Estimates, from a fitted model

# ML-estimated elastic constant C11 [GPa]
P4/nmm SrClC is 68
Cd3 I9 La1 is 31.3
Zn0.74Fe0.072Ca0.108Mg0.08Al1.99O4 is 301
Cr<sub>1.7</sub>Co<sub>1.3</sub>Al is 251
Au1 Co1 Mo1 is 324
Mg1 O9 Sn3 Ta2 is 133
dialuminum monoxide is 215
Na1 Nb1 Si2 V1 is 200